Surrogate-model predictions

Formula	Symmetry	Case	Theory	Result
zinc-blende GaAs	-	C on As's site next to Ta on Ga's site	surrogate HSE06	charge-conserving binding energy for C_As(-1) + Ta_Ga(+2) → C_As–Ta_Ga(+1) 0.65 eV
cubic diamond (C)	-	Li substituting for C next to Y substituting for C	surrogate HSE06	binding energy at E_F = the conduction band's bottom 1.22 eV
hexagonal GaN	-	C on Ga's site next to Y on Ga's site	ML-predicted HSE06	binding energy (positive if they attract) (between neutral defects) 0.75 eV
bixbyite In2O3	Ia-3	complex of Sn substituting for In and an extra, interstitial Cu atom	surrogate HSE06	equilibrium binding energy at mid-gap -0.48 eV